Estimated by a model fitted to DFT

Compound & Method & Remark & Interfacial work of separation [J/m^2] \\
\hline
Fm-3m CaS(100) on R-3m Ba2PCl(10-14) & surrogate r2SCAN+rVV10 & - & 0.5 \\
hexagonal MoTe$_2$(0001)/AuBr(001) interface & surrogate r2SCAN+rVV10 & - & 0.2 \\
RuAl(110)/Tl$_2$O(0001) interface & surrogate r2SCAN+rVV10 & this method failed a lab check: work of separation & 1.5 \\
IrGe$_4$(10$\bar{1}$0)/RuSb$_2$(010) interface & surrogate r2SCAN+rVV10 & this method failed a lab check: work of separation & 1.7 \\